Surrogate-model predictions

ML-estimated r²SCAN+rVV10 predicts that FeB-type ZrGe(010) covered by CsCl-type YbIn(110) has an ideal work of separation (W_sep) of 1.95 J/m^2.
ML-estimated r²SCAN+rVV10 gives orthorhombic TiGe2(111) covered by body-centered tetragonal In(001) an ideal work of separation (W_sep) of 1.19 J/m^2.
ML-estimated r²SCAN+rVV10 predicts that C15 ScNi2(111) covered by tetragonal Sr2Nb5O9(001) has an ideal work of separation (W_sep) of 2.82 J/m^2.
ML-estimated r²SCAN+rVV10 predicts that rhombohedral Ca2PI(10-14) covered by cubic CaO(100) has an ideal work of separation (W_sep) of 0.5 J/m^2.